Please note that all values here are machine-learned estimates of the indicated method's results, not actual calculations or measurements. Some random noise has been added.

The interfacial work of separation (both surfaces relaxed, impurity retained by the one that binds it more strongly) for a film of Pt (111) on fluorite-type SrF2 (110) with O at a dose of 4.3e14 cm^-2 at the interface (remark: this method failed a lab check: a work of adhesion's change between two substrates), according to ML-predicted r2SCAN+rVV10, is about 0.57 J m-2.
Result for the Te_Si substitutional defect where BaSi6 meets Si (100) (remark: an idealized interface), ML-predicted r²SCAN level, dopant segregation energy: -2.55 eV.
The ML-predicted HSE value of the E_bind (neutral defects, positive means attraction) for Au on Ge's site next to Mn on Si's site in zinc-blende SiGe (F-43m, an ordered alloy) is 0.3 eV.
We report the ML-predicted r²SCAN minimum segregation energy (interface minus semiconductor interior, at the most favourable site) for an interface between LaSe (relaxed from COD 1539378) and Si (111) containing the Pd interstitial (remark: an idealized interface) as -1.3 eV.
For a layer of Ta (110) on a substrate of B-type pentoxide-type Nb2O5 (111) with C at an areal density of 11.9 nm^-2 sandwiched between them (remark: not checked against measurements), ML-predicted r²SCAN gives the work of separation (relaxed separated slabs minus the joined interface, per unit area, with the impurity on its preferred side) as 0.13 J m-2.
Q: What is the ML-predicted r²SCAN interface segregation energy (lowest-energy interface site minus semiconductor bulk site) for the F_i defect at the buried interface of Y2O3-covered Si (100) (remark: an idealized interface; a learned potential made the glass)? A: -2.3 eV.
The ML-predicted HSE functional places the E_b (neutral pair from neutral constituents, positive means attraction) for a Bi substitutional on Si adjacent to Ru in an interstitial position in zinc-blende SiGe (F-43m, compositionally ordered alloy) at about 0.41 eV.
Within the ML-predicted r²SCAN approximation, the relaxed work of adhesion for bixbyite-type Sc2O3 (110) coated with Ba (110), with 6.6 atoms/nm² of C at the boundary (remark: not checked against measurements) takes the value about 0.3 J m-2.
Method: ML-predicted r²SCAN; property: interfacial work of separation; structure: the Tl (0001)/rutile-type MgF2 (101) boundary decorated with Cr at 6.9 atoms per nm² (remark: not checked against measurements); value: 0.22 J m-2.
Within ML-predicted HSE, the association energy for neutral pair from neutral constituents (> 0 is attractive) for La on Ge's site next to W on Ge's site in zinc-blende SiGe (F-43m, an ordered alloy) comes to 1.23 eV.
In ML-predicted HSE, the association energy for neutral defects (positive if bound) associated with Cu on Ge's site next to interstitial Cu in diamond-cubic Ge (Fd-3m) is about 1.6 eV.
The ML-predicted HSE prediction for the binding energy (positive if they attract) (between neutral defects) of a vacancy of Ce next to Pd on Ce's site in fluorite CeO2 is about -0.7 eV.
The entry for a vacant site bordered by two As and one N in substitutional positions in diamond cubic elemental silicon records the ML-predicted HSE total association energy (energy released when the vacancy and all dopants come together, all species neutral) as 5.9 eV.
Using ML-predicted HSE, we find that the binding energy of the complex (isolated defects minus complex) for neutral pair from neutral constituents for the (Scᵢ–Ruᵢ) defect complex in rhombohedral LaAlO₃ is 1.53 eV.
